crystal; space group; case; method; remark; result
Pm-3m BaZrO3(100) on R3m GeTe(11-20); -; -; ML-r2SCAN+rVV10 with HSE06 band edges; -; VBM of BaZrO3 relative to GeTe -2.6 eV
MgBe2AlP3; P63mc; -; ML-DFT (r2SCAN); -; bulk modulus B0 87 GPa
trigonal Rb3Sb2O4; P-3m1, trigonal; -; ML-r2SCAN+rVV10; -; shear elastic modulus 14 GPa
monoclinic Bi2AsS2; C2/m, monoclinic; F_{S}; ML-hybrid DFT (HSE06); further charges may be stable; (+/0) CTL above the VBM 0.6 eV
rhombohedral MoZnN2(01-12) surface; R3m, rhombohedral; -; ML-BEEF-vdW, on RPBE's structures; -; E_ads(H) from BEEF-vdW -0.9 eV
monoclinic In12AlSr2SiB3(110) surface; C2, monoclinic; -; ML-DFT (r2SCAN); -; WF 3.8 eV
amorphous As32Si21Te38S9; -; -; ML-r2SCAN+D3; a learned potential made the glass; form. energy 0.0 eV per atom
GaAl2As3; Cmc21; interstitial F; an ML model of the study of a defect (r2SCAN, against HSE06's band edges); further charges may be stable; mid-gap defect formation energy in the most favourable chemical-potential limit 1.5 eV